At the ML-DFT (r2SCAN) level, DyMo2SbO9 [C2/c, #15] shows a hole density of states mass of 9.2 m_e.
According to ML-DFT (r2SCAN), Rb3Y2ScSe6 [C2/m] has a hole density of states mass of 1.28 m_e.